{"formula": "Sr3YCrO6", "sg": "R-3c", "case": "neutral Sr vacancy, Sr-rich", "xc": "ML-r2SCAN+U", "defect formation energy [eV]": 7.0}
{"formula": "Bi₄MgNi₂", "sg": "Cmcm", "case": "neutral V_Bi, μ_Bi at the Bi-rich limit", "xc": "ML-r2SCAN+rVV10", "defect formation energy [eV]": 1.2}
{"formula": "CdTe₄Zn₃", "sg": "I-42m", "case": "neutral V_Te, μ_Te at the Te-rich limit", "xc": "ML-r2SCAN+rVV10", "defect formation energy [eV]": 3.0}
{"formula": "C14H19NO5", "sg": "P1", "case": "neutral H vacancy, H-rich", "xc": "ML-r2SCAN+rVV10", "defect formation energy [eV]": 1.6}
{"formula": "AuBiTi₆", "sg": "Pm-3", "case": "neutral V_Bi, μ_Bi at the Bi-rich limit", "xc": "ML-DFT-r2SCAN", "defect formation energy [eV]": 4.1}
{"formula": "AlCIn₂", "sg": "R3m", "case": "neutral V_In, μ_In at the In-rich limit", "xc": "ML-DFT-r2SCAN", "defect formation energy [eV]": 0.6}
{"formula": "As₂BaO₄", "sg": "Pnma", "case": "neutral V_As, μ_As at the As-rich limit", "xc": "ML-r2SCAN+rVV10", "defect formation energy [eV]": 4.1}
{"formula": "BeGaW", "sg": "Cmcm", "case": "neutral V_Ga, μ_Ga at the Ga-rich limit", "xc": "ML-DFT-r2SCAN", "defect formation energy [eV]": 1.1}
{"formula": "FeNi4Cd", "sg": "F-43m", "case": "neutral Ni vacancy, Ni-rich", "xc": "ML-DFT-r2SCAN", "defect formation energy [eV]": 1.1}
{"formula": "NiPtSi2", "sg": "P21/m", "case": "neutral Pt vacancy, Pt-rich", "xc": "ML-DFT-r2SCAN", "defect formation energy [eV]": 2.4}
{"formula": "NiO₃Th", "sg": "Pnma", "case": "neutral V_Th, μ_Th at the Th-rich limit", "xc": "ML-DFT-r2SCAN", "defect formation energy [eV]": 13.6}
{"formula": "AgSe₂Sm", "sg": "R-3m", "case": "neutral V_Se, μ_Se at the Se-rich limit", "xc": "ML-DFT-r2SCAN", "defect formation energy [eV]": 3.0}
{"formula": "Lu4MnS7", "sg": "C2/m", "case": "neutral S vacancy, S-rich", "xc": "ML-DFT-r2SCAN", "defect formation energy [eV]": 4.0}
{"formula": "BaMn₂O₅Y", "sg": "P4/nmm", "case": "neutral V_Mn, μ_Mn at the Mn-rich limit", "xc": "ML-r2SCAN+U", "defect formation energy [eV]": 2.6}
{"formula": "S₃SiSn", "sg": "P2₁/c", "case": "neutral V_Sn, μ_Sn at the Sn-rich limit", "xc": "ML-r2SCAN+rVV10", "defect formation energy [eV]": 2.1}
{"formula": "La₂N₆Zr₃", "sg": "C2/m", "case": "neutral V_N, μ_N at the N-rich limit", "xc": "ML-DFT-r2SCAN", "defect formation energy [eV]": 2.4}
{"formula": "Ca5O2Ga17", "sg": "Cmm2", "case": "neutral Ga vacancy, Ga-rich", "xc": "ML-DFT-r2SCAN", "defect formation energy [eV]": 0.3}
{"formula": "Sb8Rh8O27", "sg": "Cm", "case": "neutral O vacancy, O-rich", "xc": "ML-DFT-r2SCAN", "defect formation energy [eV]": 2.4}
{"formula": "AgAuMgSr", "sg": "R3m", "case": "neutral V_Au, μ_Au at the Au-rich limit", "xc": "ML-DFT-r2SCAN", "defect formation energy [eV]": 1.7}
{"formula": "C₃Hf₂Ti", "sg": "P-3m1", "case": "neutral V_C, μ_C at the C-rich limit", "xc": "ML-DFT-r2SCAN", "defect formation energy [eV]": 0.8}
{"formula": "Ba₄S₁₆SbScSr₁₂", "sg": "P-1", "case": "neutral V_S, μ_S at the S-rich limit", "xc": "ML-r2SCAN+rVV10", "defect formation energy [eV]": 5.3}
{"formula": "InO₂V", "sg": "Fm-3m", "case": "neutral v_O, μ_O at the O-rich limit", "xc": "ML-DFT-r2SCAN", "defect formation energy [eV]": 4.4}
{"formula": "In₈IrY₂", "sg": "P4/mmm", "case": "neutral V_Y, μ_Y at the Y-rich limit", "xc": "ML-DFT (LDA)", "defect formation energy [eV]": 2.3}
{"formula": "HgSe₂₆Sn₁₃", "sg": "P-1", "case": "neutral V_Hg, μ_Hg at the Hg-rich limit", "xc": "ML-r2SCAN+rVV10", "defect formation energy [eV]": 0.9}
{"formula": "N₂ScY", "sg": "P4/mmm", "case": "neutral V_Sc, μ_Sc at the Sc-rich limit", "xc": "ML-DFT-r2SCAN", "defect formation energy [eV]": 9.1}
{"formula": "LiIr", "sg": "Pmma", "case": "neutral Li vacancy, Li-rich", "xc": "ML-DFT-r2SCAN", "defect formation energy [eV]": 1.5}
{"formula": "Ag₃Co₂Ti₂", "sg": "P6₃/mmc", "case": "neutral V_Co, μ_Co at the Co-rich limit", "xc": "ML-DFT-r2SCAN", "defect formation energy [eV]": 1.2}
{"formula": "AuBaTe₂", "sg": "I-42d", "case": "neutral V_Ba, μ_Ba at the Ba-rich limit", "xc": "ML-DFT-r2SCAN", "defect formation energy [eV]": 5.0}
{"formula": "Rh₃S₂Sn₂", "sg": "R-3m", "case": "neutral V_Rh, μ_Rh at the Rh-rich limit", "xc": "ML-DFT-r2SCAN", "defect formation energy [eV]": 1.4}
{"formula": "In₃LuO₆", "sg": "R-3", "case": "neutral V_In, μ_In at the In-rich limit", "xc": "ML-DFT-r2SCAN", "defect formation energy [eV]": 8.8}
{"formula": "N₆Sr₃W₂", "sg": "I4/mmm", "case": "neutral V_N, μ_N at the N-rich limit", "xc": "ML-DFT-r2SCAN", "defect formation energy [eV]": 1.2}
{"formula": "LaRhSr", "sg": "F-43m", "case": "neutral V_Rh, μ_Rh at the Rh-rich limit", "xc": "ML-DFT-r2SCAN", "defect formation energy [eV]": 1.6}